## orthorhombic HfMg$_2$Si$_2$Ge$_4$ [Cmcm, #63]
ML-r2SCAN results
bulk resistivity at room temperature: 30.1 uOhm cm

## a-W-Co-P (18 at.% Co and 16 at.% P, balance W)
ML-r2SCAN results
remark: a learned potential made the glass; the modulus is about 15% above a fully relaxed glass's
tensile modulus: 218 GPa

## triclinic Na$_3$LiMoO$_5$ [P-1, #2]
ML-HSE06 results
electronic contribution to the dielectric constant: 3.15

## cubic ScTa$_6$Ge [F4$_1$32, #210]
ML-r2SCAN results
B$_0$: 172 GPa

## GaMg2VN4 [Pmn21]
ML-r2SCAN results
hole effective mass m$_h$*: 1.85 m₀

## BaSrSi [P4/nmm], Sr and Si on each other's sites, charge: 0
ML-r2SCAN results
site-exchange energy for two neighboring atoms: 3.72 eV

## trigonal Pb$_3$Cd$_3$WO$_6$(PO$_4$)$_2$ [P321, #150]
ML-r2SCANh results
total (electronic + ionic) dielectric constant: 22.4

## stack with Sn oxide between amorphous SiO$_2$ and amorphous HfO$_2$ at a coverage of 10.9×10¹⁴ cations/cm²
ML-r2SCAN results
remark: a learned potential made the glass; this method failed a lab check; the HfO2 is largely crystalline
Vth change: -0.016 V

## amorphous Sb17Ge12Si8Se63
ML-r2SCAN+D3 results
remark: a learned potential made the glass
form. energy: -0.24 eV/atom

## MgCdTe2 [P-4m2], Pr on Cd's site, in the growth that favours it most
ML-r2SCAN+rVV10 with HSE06 band edges results
remark: further charges may be stable
formation energy with the Fermi level at midgap: 1.20 eV

## Pd3Pb on SiGe(001)
ML-r2SCAN results
energy per unit interface area: -0.45 J/m²

## monoclinic Mn$_3$Pt$_2$Al$_2$ [C2/m, #12]
ML-r2SCAN results
B$_0$: 133 GPa

## amorphous SiO$_2$/HfO$_2$ interface modified by an oxide layer of 75 at.% Nd and 25 at.% Ga on a cation basis
ML-r2SCAN results
remark: a learned potential made the glass; this method failed a lab check; the HfO2 is largely crystalline
Vth change: -0.461 V

## YAg/3C-SiC(100) metal-semiconductor junction
ML-r2SCAN with HSE06 band edges results
remark: this method failed a lab check
n-type Schottky barrier height: 0.40 eV

## β-Al0.25In0.5Ga1.25O3/β-Al1.5In0.25Ga0.25O3 on β-Al1.25Ga0.75O3(−201)
an ML model of a dielectric-dependent hybrid+SOC results
remark: this method failed a lab check
conduction-band offset (second layer minus the first layer): 1.15 eV

## orthorhombic Ca$_2$SiO$_4$(100) deposited on hexagonal Pt$_2$Ge(10-10), fit 3
ML-r2SCAN+rVV10 results
remark: this method failed a lab check
work of separation (WoS): 1.31 J/m²

## TaVFe4O9 [P-3]
ML-r2SCAN+U results
remark: without LO-TO splitting
top zone-centre optical mode: 730 1/cm

## Hf2HgCO6 [R-3c, no. 167]
ML-PBEsol+U results
total (electronic + ionic) dielectric constant: 17.2

## glassy lanthanum niobium oxide (La$_{0.73}$Nb$_{0.27}$O$_{1.77}$)
ML-r2SCAN+rVV10 results
remark: a learned potential made the glass
mass per unit volume: 5.90 g/cm^3

## monoclinic Na$_9$PrCd$_3$P$_6$ [C2, #5]
ML-r2SCAN results
shear modulus: 22.4 GPa

## Cr(110) coating on SrO(110)
ML-r2SCAN+rVV10 with HSE06 band edges results
n-type Schottky barrier height: 0.90 eV

## tetragonal Fe$_5$Sc$_8$ [I4/m, #87]
ML-r2SCAN results
formation energy from the elements: 0.02 eV/atom

## monoclinic Li$_2$PO$_3$F [C2/c, #15]
ML-r2SCAN results
electronic contribution to the dielectric constant: 2.16

## trigonal NiGa$_2$Ge$_2$ [P-3m1, #164], (10-10)-oriented surface
ML-r2SCAN results
work function: 4.49 eV

## monoclinic SrMg$_9$Zn$_2$ [Pm, #6]
ML-r2SCAN results
estimated energy band gap: 0.00 eV

## triclinic La$_3$NaIn$_2$O$_8$ [P1, #1]
ML-r2SCAN results
shear modulus: 45.5 GPa

## monoclinic AgNiCo$_3$O$_8$ [C2/m, #12], (100)-oriented surface
ML-r2SCAN results
ionisation energy: 5.69 eV

## amorphous Ge32As14Se49S5
ML-r2SCAN with HSE06's shift results
remark: a learned potential made the glass; this method failed a lab check
estimated Tauc bandgap E$_g$: 1.32 eV

## ScCu2Ga on CdTe(001)
ML-r2SCAN with HSE06 band edges results
remark: this method failed a lab check
n-type Schottky barrier height: 0.12 eV

## rhombohedral FrNb$_3$O$_6$ [R-3, #148], Ir replacing Fr (Ir$_{\mathrm{Fr}}$)
ML-DD-RSH-CAM results
remark: further charges may be stable
charge-state transition level (+/0) referenced to the VBM: 0.89 eV

## monoclinic SrPrMgRuO$_6$ [P2/m, #10]
ML-r2SCAN+rVV10 results
electron band mass: 2.77 m₀

## monoclinic YPtF$_7$ [P2$_1$, #4]
ML-r2SCAN results
hole effective mass m$_h$*: 10.8 m₀